These calculated values have been blurred a little, so none is exact

formula & symmetry & system & functional & remark & result \\
\hline
α-Al2O3 & R-3c & substitutional F on the O sublattice next to Ti on the Al site & approximate HSE06 & - & binding energy for F_O(-1) + Ti_Al(-1) → F_O–Ti_Al(-2) 0.62 eV \\
quartz-type GeO2 & - & Hf on Ge's site next to P on Ge's site & approximate HSE06 & - & Fermi-level-dependent binding energy at the host's own trapped hole's level 0.04 eV \\
Cu2O & Pn-3m & Cu vacancy next to one N atom in place of a host O atom & approximate HSE06 & the host may rearrange around v_Cu(0) & binding energy (positive if they attract) (Fermi level at the valence band's top) -0.12 eV \\
anatase TiO2 & - & Al on Ti's site next to Nb on Ti's site & approximate HSE06 & the host may rearrange around Al_Ti–Nb_Ti(+2); the host may rearrange around Al_Ti(+1) & binding energy of the +2 complex 0.14 eV \\
monoclinic HfO2 & - & single Ba atom replacing Hf directly beside the N-on-O substitution & approximate HSE06 & the host may rearrange around Ba_Hf(0) & stabilization energy of the pair in Ba_Hf(0) + N_O(+2) → Ba_Hf–N_O(+2) 2.65 eV \\
β-Si3N4 & P63/m & C on N's site next to interstitial O & approximate HSE06 & - & binding energy in the neutral charge state 1.88 eV \\
rock-salt MgO & - & nearest-neighbor pair of N at an O site and substitutional F on the O sublattice & approximate HSE06 & - & binding energy at E_F = mid-gap 0.64 eV \\
monoclinic ZrO2 & - & magnesium substituting for zirconium paired with a Ta_Zr substitution & approximate HSE06 & - & defect-pair binding energy for Mg_Zr(-2) + Ta_Zr(+1) → Mg_Zr–Ta_Zr(-1) 0.68 eV \\
diamond cubic Si & - & N occupying one Si site as a nearest neighbour of N on the Si sublattice & approximate HSE06 & - & neutral-state association energy 2.72 eV \\
fluorite CaF2 & - & first-neighbour pair formed by O occupying one F site and Na substituting for Ca & approximate HSE06 & - & binding energy (attraction positive) for Na_Ca(-1) + O_F(0) → Na_Ca–O_F(-1) 0.4 eV \\
β-Ga2O3 & - & In on Ga's site next to Li on Ga's site & approximate HSE06 & the host may rearrange around In_Ga–Li_Ga(+2) & Fermi-level-dependent binding energy at the host's own trapped hole's level 0.09 eV \\
wurtzite GaN & - & phosphorus substituting for nitrogen beside beryllium at a gallium site & approximate HSE06 & Be_Ga–P_N(+5) can rearrange into a lower defect; Be_Ga–P_N(+5) has rearranged away from the named sites; Be_Ga–P_N(+5) may not be converged; Be_Ga–P_N can rearrange into a lower defect & binding energy (positive if they attract) (Fermi level at the valence band's top) 3.19 eV \\
4H-SiC & - & F_i-F_i complex & approximate HSE06 & - & fixed-charge binding energy (q = 0) 1.78 eV \\
crystalline InGaZnO4, with Ga and Zn ordered in rows & - & tungsten atom occupying an indium site beside lithium at a zinc site & approximate HSE06 & - & complex binding energy, Li_Zn(-1) + W_In(+2) → Li_Zn–W_In(+1) 1.05 eV \\
α-quartz SiO2 & P3221 & single S atom replacing O next to Ga on the Si sublattice & approximate HSE06 & - & fixed-charge binding energy (q = -1) 0.25 eV \\
zinc-blende GaAs & - & substitutional Si on the Ga site adjacent to As on the Ga sublattice & approximate HSE06 & - & binding energy (positive if they attract) (As_Ga(0) + Si_Ga(+1) → As_Ga–Si_Ga(+1)) 0.39 eV \\
Hf0.5Zr0.5O2 in hafnia's polar orthorhombic form, with Hf and Zr in alternate (001) planes & - & La on the Hf sublattice and Mg on the Hf sublattice side by side & approximate HSE06 & the host may rearrange around Mg_Hf(0) & neutral binding energy 0.89 eV \\
wurtzite ZnO & P63mc & Ga on Zn's site next to Li on Zn's site & approximate HSE06 & Li_Zn probably holds its hole too weakly here & fixed-charge binding energy (q = 0) 0.44 eV \\
A-type La2O3 & - & complex of Si substituting for La and Ge substituting for La at nearest-neighbour separation & approximate HSE06 & - & binding energy (Fermi level at the host's own trapped hole's level) 0.11 eV \\
CuAu-I ordered InGaAs2 & P-4m2 & complex of a S atom occupying an As site and Sn in place of one In atom, an ordered alloy & approximate HSE06 & - & binding energy (positive if they attract) (S_As(+1) + Sn_In(+1) → S_As–Sn_In(+2)) -1.38 eV \\